melt-quenched amorphous Ge–Sb–Se (33 at.% Ge, 15 at.% Sb and 52 at.% Se) was studied in ML-r2SCAN+rVV10 (remark: a learned potential made the glass), where its per-atom formation energy equals -0.13 eV atom⁻¹.
melt-quenched amorphous Al0.67Si0.23B0.1Ox was studied in ML-r2SCAN+rVV10 (remark: a learned potential made the glass), where its per-atom formation energy equals -3.07 eV atom⁻¹.
Within ML-r²SCAN, amorphous Co68Al16B13Si3 (remark: a learned potential made the glass) is found to have a per-atom formation energy of -0.07 eV atom⁻¹.
melt-quenched amorphous Y-Si-O-N (cation ratio Y:Si = 89:11, N/(N+O) = 0.5) was studied in ML-r2SCAN+rVV10 (remark: a learned potential made the glass), where its per-atom formation energy equals -2.65 eV atom⁻¹.